Estimated by a model fitted to DFT

| crystal | method | remark | work of separation [J m⁻²] |
|---|---|---|---|
| I4/mcm Hf2Si(101) on P-3m1 SrZn2As2(10-11) | surrogate r2SCAN+rVV10 | this method failed a lab check: work of separation | 1.6 |
| Al(111)/VB(111) interface | surrogate r2SCAN+rVV10 | this method has passed no lab check, and failed one on pairs that react | 3.5 |
| KInTe₂(110) [I4/mcm] on an InSe(0001) [R3m] substrate | surrogate r2SCAN+rVV10 | - | 0.2 |
| Pt(111) [Fm3̄m] on a PrPt₂(100) [Fd3̄m] substrate | surrogate r2SCAN+rVV10 | - | 3.9 |
| Pt₃Si(101̄) [C2/m] on a BiFeO₃(112̄0) [R3c] substrate | surrogate r2SCAN+rVV10 | this method failed a lab check: work of separation | 2.1 |
| Fm-3m NiSi2(111) on P63mc CdBr2(0001) [4H polytype] | surrogate r2SCAN+rVV10 | this method failed a lab check: work of separation | 0.3 |
| Fm-3m KCl(110) on P63/mmc LiO(11-20) | surrogate r2SCAN+rVV10 | - | 0.7 |
| Hf₃Si₂(100) [P4/mbm] on a V₂AlC(0001) [P6₃/mmc] substrate | surrogate r2SCAN+rVV10 | - | 4.1 |
| I4/mmm La2BiO2(101) on Ibam Ti6Ge5(010) | surrogate r2SCAN+rVV10 | - | 1.9 |
| Ta₂Te₃(201̄) [C2/m] on a HfO₂(100) [P4₂/nmc] substrate | surrogate r2SCAN+rVV10 | this method failed a lab check: work of separation | 0.4 |
| ThTe(110) [Pm3̄m] on a NbGa₃(101) [I4/mmm] substrate | surrogate r2SCAN+rVV10 | - | 2.1 |
| LuIr₂(111) [Fd3̄m] on an InF₃(0001) [R3̄c] substrate | surrogate r2SCAN+rVV10 | this method failed a lab check: work of separation | 2.6 |
| K(110)/TiSi-ended Ti₅Si₃(0001) interface | surrogate r2SCAN+rVV10 | this method has passed no lab check, and failed one on pairs that react | 1 |
| P6/mmm VB2(10-11) on P4/nmm SnO(001) | surrogate r2SCAN+rVV10 | this method failed a lab check: work of separation | 1.1 |
| Mo(111) [Im3̄m] on a TaNi₂(110) [I4/mmm] substrate | surrogate r2SCAN+rVV10 | - | 5 |
| Pm-3m ScPt3(111) on Pbcm PbO(100) | surrogate r2SCAN+rVV10 | this method failed a lab check: work of separation | 1.1 |
| SrMg(110) [Pm3̄m] on a MnF₂(100) [P4₂/mnm] substrate | surrogate r2SCAN+rVV10 | this method failed a lab check: work of separation | 2.1 |
| BaTe(100) [Fm3̄m] on a Bi₂MgO₆(100) [P4₂/mnm] substrate | surrogate r2SCAN+rVV10 | - | 1.6 |
| ZnSe₂(110) [Pa3̄] on a Sr₂NI(101̄4) [R3̄m] substrate | surrogate r2SCAN+rVV10 | - | 0.8 |
| Pb(001)/Ta₂Si(101) interface | surrogate r2SCAN+rVV10 | this method has passed no lab check, and failed one on pairs that react | 1.8 |
| WS₂(0001) [P6₃/mmc] on a BaCO₃(001) [Pnma] substrate | surrogate r2SCAN+rVV10 | - | 0.3 |
| Pm-3m YMg(110) on Pmc21 InGaN2(100) [wurtzite (11-20)] | surrogate r2SCAN+rVV10 | this method failed a lab check: work of separation | 2.6 |
| Ru(0001)/Ni₂Si(101) interface | surrogate r2SCAN+rVV10 | this method has passed no lab check, and failed one on pairs that react | 4.8 |
| I4/mmm Ca2ZnN2(110) on Pna21 ZnGeN2(100) | surrogate r2SCAN+rVV10 | - | 1.6 |
| Gd₂BiO₂(001) [I4/mmm] on a Ta(100) [Im3̄m] substrate | surrogate r2SCAN+rVV10 | - | 3.2 |
| ZrH₂(101) [I4/mmm] on a LiZn(100) [Fd3̄m] substrate | surrogate r2SCAN+rVV10 | - | 1.7 |
| Mn₅Ge₃(101̄0) [P6₃/mcm] on a Mo(110) [Im3̄m] substrate | surrogate r2SCAN+rVV10 | - | 3.7 |
| Hf₃Ge₂(111) [P4/mbm] on a RbErO₂(0001) [R3̄m] substrate | surrogate r2SCAN+rVV10 | this method failed a lab check: work of separation | 0.4 |
| I4/mmm TiH2(112) on Pm-3m KMgF3(100) | surrogate r2SCAN+rVV10 | this method failed a lab check: work of separation | 0.7 |
| FePt(001) [P4/mmm] on an Er(101̄1) [P6₃/mmc] substrate | surrogate r2SCAN+rVV10 | - | 4.2 |
| Ce(111)/YAlO₃(010) interface | surrogate r2SCAN+rVV10 | this method failed a lab check: a work of adhesion's change between two substrates | 3 |
| CoPt(100) [P4/mmm] on a NiSb(101̄1) [P6₃/mmc] substrate | surrogate r2SCAN+rVV10 | - | 3.7 |